Zn5Sb2Te4 (P42/mnm), (110) surface | ML-r2SCAN meta-GGA | surface energy γ 0.30 J/m^2
monoclinic RbK7S2O10 (C2/c) | ML-r2SCAN+rVV10 | electron effective mass 0.55 m₀
orthorhombic H7C6NO2 (Amm2) | ML-r2SCAN+rVV10 | K0 15.8 GPa
tetragonal Co4Mn2SiAs (P4/mmm) | ML-DFT (PBEsol) | predicted energy gap 0.00 eV
cubic BeZn3S4 (P-43m) | ML-r2SCAN+rVV10 (remark: without LO-TO splitting) | highest optical phonon frequency at Γ 511 1/cm
Si(111)/ErAu2 interface | ML-r2SCAN meta-GGA | interfacial energy σ 0.60 J/m^2
(010) orthorhombic WTiO4 surface (Cmcm) | ML-r2SCAN+rVV10 | work function φ 5.11 eV
Re(0001)/C(0001) (graphite structure) | ML-r2SCAN+rVV10 (remark: this method failed a lab check) | work of separation 0.79 J/m^2
rhombohedral TiMgN2 (R-3m) | ML-r2SCAN meta-GGA | optical dielectric constant 10.0
tetragonal thorium nitride iodide (ThNI) (P4/nmm), Ta atom occupying a Th lattice site | ML-r2SCAN+rVV10 with HSE06 band edges (remark: further charges may be stable) | trap level Et − Ev (+1/0) 2.13 eV
Ir alloyed with Au (T = 900 K) | ML-r2SCAN meta-GGA | grain-boundary segregation free energy ΔG_seg -0.67 eV
trigonal HfS2(0001)/hexagonal NbB2(10-11) | ML-r2SCAN+rVV10 (remark: this method failed a lab check) | work of separation 0.69 J/m^2
monolayer Bi2Te3 on Ag(100) | ML-r2SCAN+rVV10 with HSE06 band edges (remark: this method failed a lab check) | n-type SBH -0.81 eV
LaGaO3–PbSnO3 heterointerface on a (001) SrTiO3 substrate | an ML model of a dielectric-dependent hybrid + SOC (remark: this method failed a lab check) | conduction-band edge of PbSnO3 above that of LaGaO3 -1.93 eV
(213) trirutile-type NiTa2O6 surface | ML-r2SCAN meta-GGA | surface energy γ 1.34 J/m^2
amorphous (Ge0.63Si0.26Ti0.11)O2 | ML-r2SCAN+rVV10 (remark: a learned potential made the glass) | formation energy per atom -2.20 eV atom⁻¹